compound	symmetry	functional	enthalpy of formation [eV per atom]
triclinic Ga4InZn4KSe6S6	P1	ML-r2SCAN	-0.9
tetragonal La-Al-Ir-Pd compound La4Al11Ir2Pd4	I41/amd	ML-r2SCAN	-0.9
orthorhombic TiCe4O4S4	Cmmm	ML-r2SCAN	-3.0
tetragonal AlPr2O3N	I4mm	ML-r2SCAN	-3.0
Al4BCP	Imma	ML-r2SCAN	-0.2
trigonal Zn2TlMn2Cs6Br17	P-3m1	ML-r²SCAN+U+rVV10	-1.5
rhombohedral Hf-Ti-Zn-Ga compound Hf3Ti3ZnGa	R3	ML-r²SCAN+rVV10	-0.2
orthorhombic Cu-Al-Zn compound CuAl6Zn5	Immm	ML-r2SCAN	0.0
tetragonal potassium neptunium fluoride (K2NpF8)	I4/mmm	ML-r2SCAN	-3.2
orthorhombic Ti-Cu-Zn-Al compound Ti2CuZn2Al	Cmcm	ML-r2SCAN	-0.3
orthorhombic Ag18Zn12Zr3Mg2Hf5	Pmm2	ML-r2SCAN	-0.1
KFe2Cu3	P6/mmm	ML-r2SCAN	0.3
monoclinic Mo6HfS14I4Br2F6	C2	ML-r²SCAN+D4	-1.2
monoclinic NaH3As2O7	C2/m	ML-r2SCAN	-1.3
AgCuSnC3	Cc	ML-r2SCAN	0.2
Sc2NbTa9	Cm	ML-r2SCAN	0.1
tetragonal cerium europium vanadium oxide (CeEuV2O8)	I-4m2	ML-r2SCAN	-3.1
trigonal Sn4Co8GaMg2Se18	P3m1	ML-r²SCAN+rVV10	-0.5
monoclinic yttrium scandium gallium sulfide (Y19Sc3Ga3S23)	C2/m	ML-r2SCAN	-2.2
trigonal Gd3AsS2	P-3m1	ML-r2SCAN	-2.1
trigonal Sr-Pd-Mg compound Sr2Pd12Mg7	P31m	ML-r2SCAN	-0.6
orthorhombic RbLaO4H4	Amm2	ML-r2SCAN	-1.9
tetragonal K3B5O10H2	P4/m	ML-r2SCAN	-2.3
triclinic sodium lanthanum silver bromide (NaLaAg2Br6)	P-1	ML-r²SCAN+rVV10	-1.4
Zr2Zn3	Imm2	ML-r2SCAN	-0.3
hexagonal K5I3F12	P-62m	ML-r2SCAN	-2.2
BaMg28CdZn2O32	I4/mmm	ML-r2SCAN	-2.8
trigonal Al2In2ZnTe2S	P-3m1	ML-r²SCAN+rVV10	-0.4
rhombohedral Y-Mg-Co compound YMg3Co8	R3m	ML-r2SCAN	0.0
orthorhombic sodium magnesium molybdenum oxide (Na2MgMoO4)	Pmn21	ML-r²SCAN+U	-2.2
cubic barium zirconium technetium oxide (Ba2ZrTcO6)	Fm-3m	ML-PBE0	-2.9
orthorhombic MoCs2Br5Cl	Fmm2	ML-r²SCAN+U+rVV10	-1.4